compound	functional	volumetric mass density [g/cc]
amorphous Se39Te26Si24Ge11	an ML model of a learned potential	3.80